Estimated by a model fitted to DFT

4H-SiC, nearest-neighbor pair of Sn on the Si site and an As_Si substitution | ML-predicted HSE06 | binding energy (positive if they attract) (Fermi level at mid-gap): -0.03 eV
monoclinic HfO2, P on Hf's site next to Zr on Hf's site | ML-HSE06 | pair binding energy at total charge +1: 0.07 eV